To the reader: each result here is what a machine-learned model estimates the named functional would give, not a calculation or measurement. Some random noise has been added.

In the surrogate DFT-r2SCAN description of an interstitial N atom where Y₅Ge₃ meets Si(111) (remark: an idealized interface), the energy of segregation (dopant at the optimal interface site minus dopant in the semiconductor) is -3.2 eV.
According to surrogate DFT-r2SCAN, the segregation energy (dopant energy at the best interface site minus that inside the semiconductor) for the In-on-Si substitution at an interface site in the amorphous Dy₀.₆Hf₀.₄O₁.₇/SiGe₃(001) stack (remark: an idealized interface; a learned potential made the glass) equals -0.40 eV.
For N substituting for Si at the interface that Si(110) forms with Ti (remark: an idealized interface), the dopant segregation energy (best interface site relative to the semiconductor interior, negative if the interface is preferred) expected from surrogate DFT-r2SCAN is -2.95 eV.
For the minimum segregation energy (interface minus semiconductor interior, at the most favourable site) of an interface between IrSn (relaxed from COD 1522618) and Si(100) containing As substituting for Si (remark: an idealized interface), surrogate DFT-r2SCAN yields -0.7 eV.
Our surrogate DFT-r2SCAN estimate of the bulk-to-interface segregation energy for Hf₅Ge₃ on Si(100) with a single Cu interstitial at the interface (remark: an idealized interface) is -1.7 eV.
We consider interstitial Na at the interface that Si(111) forms with Cr₃Ga (remark: an idealized interface), for which the surrogate DFT-r2SCAN best-site segregation energy (interface minus semiconductor interior) is -0.2 eV.
The surrogate DFT-r2SCAN functional places the energy of segregation (dopant at the optimal interface site minus dopant in the semiconductor) for the WSi₂/Ge(100) heterointerface hosting interstitial Mn (remark: an idealized interface) at -2.4 eV.
In the case of Al at an interstitial site placed at the Er-on-Si(100) interface (remark: an idealized interface), the interface segregation energy from surrogate DFT-r2SCAN is -3.8 eV.
For a substitutional In atom at the plane of contact between amorphous Mg₀.₈Al₀.₂O₁.₁ and Si(100) (remark: an idealized interface; a learned potential made the glass), surrogate DFT-r2SCAN gives the minimum segregation energy (interface minus semiconductor interior, at the most favourable site) as -0.01 eV.
The segregation energy (best interface site versus semiconductor bulk, negative values favour pile-up) that surrogate DFT-r2SCAN assigns to the Ta_i defect placed at the Ni₂In₃ (relaxed from COD 1538148)-on-Si(100) interface (remark: an idealized interface) is -1.6 eV.
System: an interface between ZrC and Si(110) containing substitutional Zn (remark: an idealized interface); functional: surrogate DFT-r2SCAN; best-site segregation energy: -1.6 eV.
The value we adopt for the surrogate DFT-r2SCAN bulk-to-interface segregation energy of Te on a host lattice site at the buried interface of Ta₃Sn (relaxed from COD 4123983)-covered Si(111) (remark: an idealized interface) is -1.70 eV.
Going by surrogate DFT-r2SCAN, the segregation energy (negative when the best interface site is more stable than a site inside the semiconductor) for one H atom in an interstitial position placed at the amorphous HfO₂-on-Si₃Ge(001) interface (remark: an idealized interface; a learned potential made the glass) should be -1.4 eV.
Q: What is the surrogate DFT-r2SCAN dopant segregation energy for one Zn atom in an interstitial position at the buried interface of GdSi₂ (ThSi2 type)-covered Ge(111) (remark: an idealized interface)? A: about -2.61 eV.
Within surrogate DFT-r2SCAN, the dopant segregation energy for the Be-on-Si substitution in the interfacial region of TiAl/Si(100) (remark: an idealized interface) comes to -2.3 eV.
For Al substituting for Si at the interface of V₃Pt (relaxed from COD 1538794) on Si(111) (remark: an idealized interface), the segregation energy per atom (most stable interface position minus a position inside the semiconductor) at the surrogate DFT-r2SCAN level of theory is -1.5 eV.
The table lists the surrogate DFT-r2SCAN segregation energy per dopant atom for the NiGa/Si(111) heterointerface hosting the Zr_i defect (remark: an idealized interface) as -2.4 eV.
